Estimated by a model fitted to DFT

Crystal  Symmetry  System  Method  Remark  Result
zinc-blende GaAs  F-43m  Ga on As's site next to Re on Ga's site  surrogate HSE06  -  binding energy (positive if they attract) (Fermi level at mid-gap) 1.62 eV
bulk 2H-WS2  -  substitutional C on the W sublattice paired with Si substituting for S  ML-estimated HSE06  -  energy released by the reaction C_W(-1) + Si_S(0) → C_W–Si_S(-1) 1.4 eV
beta-Ga2O3  C2/m  Ge substituting for Ga and W at a site normally held by Ga side by side  estimated HSE06  shallow levels aren't counted  transition level for +4/+3 relative to the VBM 1.49 eV
CuAu-I ordered InGaAs2  -  1NN complex of one Cu atom in an interstitial position with a single Cu interstitial, an ordered alloy  ML-estimated HSE06  -  binding energy of the complex formed via Cu_i(+1) + Cu_i(+1) → Cu_i–Cu_i(+2) -0.16 eV
monoclinic ZrO2  -  Sc on Zr's site next to interstitial Li  surrogate HSE06  shallow levels aren't counted  +1/0 level, VBM-referenced 0.39 eV
AlAs  -  -1 state of P interstitial, zinc-blende  ML-predicted HSE06  -  migration barrier 1.06 eV
wurtzite GaN  P63mc  Ga vacancy beside Mg at a Ga site  surrogate HSE06  -  stabilization energy of the pair in Mg_Ga(-1) + v_Ga(+1) → Mg_Ga–v_Ga(0) 0.56 eV
A-La2O3  -  In at a site normally held by La paired with the O_i defect at nearest-neighbour distance  ML-estimated HSE06  shallow levels aren't counted  E(+2/0) − E_VBM 0.91 eV
SiC  -  Re_C-V_C pair in charge state +1, 4H  ML-predicted r2SCAN  -  rate-limiting migration barrier 5.11 eV
2H-AlN  -  Ge on Al's site next to Mn on Al's site  ML-estimated HSE06  -  complex binding energy for total charge -2 -0.16 eV
α-Al2O3  R-3c  S_O-Li_i complex  estimated HSE06  shallow levels aren't counted  +2/+1 level relative to the VBM 1.32 eV
ZrSiO4  -  interstitial N atoms in charge state -1, zircon-type  estimated r2SCAN  -  migration barrier 1.33 eV